This document contains no calculations or measurements, only machine-learned estimates of what each named method would give. Some random noise has been added.

At the ML-predicted r2SCAN+rVV10 level, the work of separation after relaxation for Ir(111) on ilmenite-type ZnTiO3(0001) with O at 1/2 monolayer coverage between them (remark: this method failed a lab check: a work of adhesion's change between two substrates) is about 0.6 J/m².
The neutral-state binding energy that ML-predicted HSE06 assigns to the nearest-neighbour configuration of the Hf interstitial and one C atom in an interstitial position in SnO (P4/nmm) is 0.9 eV.
The ML-predicted r2SCAN prediction for the segregation energy (negative when the best interface site is more stable than a site inside the semiconductor) of the Ni2Si (Co2Si type)/SiGe(110) interface with one O atom in an interstitial position (remark: an idealized interface) is -0.94 eV.
When interstitial Ta at an interface site in the ScP/Si(001) stack (remark: an idealized interface) is treated with ML-predicted r2SCAN, the segregation energy per dopant atom is about 0.1 eV.
Using ML-predicted HSE06, we find that the pair dissociation energy (energy needed to split the neutral pair into isolated neutral defects) for germanium with the Hf_i defect sitting right next to a substitutional Zr atom is 2.1 eV.
Question: For substitutional Be on the Si site at the interface that Si(001) forms with Ti3Au (remark: an idealized interface), what is the interface segregation energy (lowest-energy interface site minus semiconductor bulk site) in ML-predicted r2SCAN? Answer: -2.2 eV.
The relaxed film-substrate work of separation obtained with ML-predicted r2SCAN for the Sr(111)/TiAl-ended Ti3AlC(001) (antiperovskite structure) interface after the addition of an amount of O equivalent to 2/3 ML (remark: not checked against measurements) is about 0.98 J/m².
ML-predicted HSE06 puts the binding energy of the added interstitial for the Au interstitial bound to the vacancy-dopant cluster CV in Ge (Fd-3m) (remark: all defects neutral) at 4.77 eV.
According to ML-predicted HSE06, the association energy (energy released on pairing, with all species neutral) for the F_i defect in the first coordination shell of a substitutional Zn atom in Si equals 1.59 eV.
Property: interfacial segregation energy; system: interstitial vanadium at an interface site in the amorphous Y0.8Ta0.2O1.7/SiGe3(001) stack (remark: an idealized interface; a learned potential made the glass); ML-predicted r2SCAN value: -2.15 eV.
With the ML-predicted r2SCAN functional, the impurity-modified work of separation for Pd(111) in contact with MoC(10-10) (tungsten carbide structure) across an interface containing an amount of Cl equivalent to 0.58 ML (remark: not checked against measurements) works out to 0.3 J/m².
For the relaxed separation work (lower of the values for leaving the impurity on the film or on the substrate) for the In(101)/V-ended VB2(0001) (aluminium diboride structure) interface with C impurities at 4.3e14 cm⁻² (remark: not checked against measurements), the ML-predicted r2SCAN value is 1.9 J/m2.
At the ML-predicted HSE06 level, the total binding energy for a complex of one vacancy and one N and two S on adjoining lattice sites in Si (Fd-3m) (remark: all defects neutral) is about 7.9 eV.
System: a defect pair in zinc-blende AlAs with an extra Pd atom between lattice sites next to Cl substituting for As; functional: ML-predicted HSE06; defect-pair binding energy (all species neutral, positive for attraction): about 1.0 eV.
